Machine-learning estimates, not calculations

According to estimated r2SCAN+rVV10, Fd-3m Si(111) on F-43m InSb(100) has an ideal work of separation of 1.8 J m⁻².
According to estimated r2SCAN+rVV10, Pd(001) on NbN(110) (rock salt structure) (remark: this method has passed no lab check, and failed one on pairs that react) has an ideal work of separation of 3.6 J m⁻².